Approximate values from a learned model (not calculations).

ML-DFT (r2SCAN) gives BaZn2InGe (space group Fmm2, No. 42) a VLT (10 nm film) of 20 %.